Estimated by a model fitted to DFT

- aluminum arsenide (AlAs), Be_Al–Fe_i center: surrogate HSE06 hybrid DFT binding energy for (Be_Al–Fe_i)^{0} formed from Be_Al^{-1} + Fe_i^{+1} (positive means attraction) 0.68 eV
- diamond cubic Si in Fd-3m, Ag on Si's site next to C on Si's site: ML-HSE06 hybrid DFT binding energy for E_F at midgap (positive means attraction) 0.77 eV
- wurtzite ZnO in P63mc, C on O's site next to In on Zn's site: ML-estimated HSE06 hybrid DFT binding energy for (C_O–In_Zn)^{+1} formed from C_O^{0} + In_Zn^{+1} (positive means attraction) 0.23 eV
- wurtzite AlN in P63mc, Mg on Al's site next to interstitial Ni: ML-HSE06 hybrid DFT binding energy for neutral pair from neutral constituents (positive means attraction) 2.86 eV
- hafnium oxide (HfO2) in Pca2_1, In_Hf–Na_i center: estimated HSE06 hybrid DFT binding energy for neutral pair from neutral constituents (positive means attraction) 5.48 eV
- CaF2 in Fm-3m, Ti on Ca's site next to interstitial F: surrogate HSE06 hybrid DFT binding energy for (Ti_Ca–F_i)^{-1} formed from Ti_Ca^{0} + F_i^{-1} (positive means attraction) 0.36 eV
- sapphire (alumina), Na_Al–O_i center: ML-HSE06 hybrid DFT binding energy for (Na_Al–O_i)^{0} formed from Na_Al^{-1} + O_i^{+1} (positive means attraction) 2.01 eV
- β-Ga2O3 in C2/m, W on Ga's site next to interstitial K: estimated HSE06 hybrid DFT binding energy for (W_Ga–K_i)^{+3} formed from W_Ga^{+2} + K_i^{+1} (positive means attraction) -0.7 eV
- zinc-blende SiGe in F-43m, Al_Si–Ga_Ge center, long-range-ordered alloy: ML-estimated HSE06 hybrid DFT binding energy for neutral pair from neutral constituents (positive means attraction) -0.06 eV
- diamond-cubic Ge in Fd-3m, Sb on Ge's site next to interstitial Ni: ML-predicted HSE06 hybrid DFT binding energy for (Sb_Ge–Ni_i)^{+1} formed from Sb_Ge^{+1} + Ni_i^{0} (positive means attraction) -0.07 eV
- gallium nitride (GaN), S_N–Sr_Ga center: ML-estimated HSE06 hybrid DFT binding energy for E_F at midgap (positive means attraction) 0.39 eV
- HZO (HfZrO4) in Pc, In_Hf–N_i center, long-range-ordered alloy: ML-HSE06 hybrid DFT binding energy for (In_Hf–N_i)^{-4} formed from In_Hf^{-1} + N_i^{-1} + 2 e⁻ (positive means attraction) 0.05 eV
- zinc selenide (ZnSe), C_Se–Cd_Zn center: ML-estimated HSE06 hybrid DFT binding energy for (C_Se–Cd_Zn)^{+2} formed from C_Se^{+2} + Cd_Zn^{0} (positive means attraction) 0.55 eV
- gallium arsenide (GaAs), Se_As–Si_Ga center: surrogate HSE06 hybrid DFT binding energy for (Se_As–Si_Ga)^{+2} formed from Se_As^{+1} + Si_Ga^{+1} (positive means attraction) -0.57 eV
- α-quartz SiO2 in P3221, Sr on Si's site next to interstitial Cu: surrogate HSE06 hybrid DFT binding energy for E_F at the VBM (positive means attraction) 0.01 eV
- h-boron nitride, Lu_B–Si_B center: surrogate HSE06 hybrid DFT binding energy for (Lu_B–Si_B)^{0} formed from Lu_B^{0} + Si_B^{0} (positive means attraction) 0.71 eV
- 4H-silicon carbide, Be_i–Mn_i center: estimated HSE06 hybrid DFT binding energy for neutral pair from neutral constituents (positive means attraction) 1.11 eV
- rutile titanium dioxide, Va_Ti–Mn_i center: ML-HSE06 hybrid DFT binding energy for (Va_Ti–Mn_i)^{-2} formed from Va_Ti^{-4} + Mn_i^{+2} (positive means attraction) 1.63 eV
- beta-silicon nitride, In_Si–La_Si center: ML-HSE06 hybrid DFT binding energy for (In_Si–La_Si)^{-2} formed from In_Si^{-1} + La_Si^{-1} (positive means attraction) -0.61 eV
- bixbyite In2O3 in Ia-3, Al on In's site next to Sc on In's site: ML-estimated HSE06 hybrid DFT binding energy for neutral pair from neutral constituents (positive means attraction) -0.02 eV
- rutile germanium dioxide in P4_2/mnm, F_O–Y_Ge center: ML-estimated HSE06 hybrid DFT binding energy for E_F at midgap (positive means attraction) 0.92 eV
- disilicon dinitride oxide (Si2N2O) in Cmc2_1, Lu_Si–S_O center: ML-estimated HSE06 hybrid DFT binding energy for E_F at the CBM (positive means attraction) -0.24 eV
- cubic diamond (carbon), Mg_C–Nb_C center: estimated HSE06 hybrid DFT binding energy for E_F at midgap (positive means attraction) 4.38 eV
- m-zirconia, Ga_Zr–Va_Zr center: ML-predicted HSE06 hybrid DFT binding energy for E_F at the CBM (positive means attraction) -0.16 eV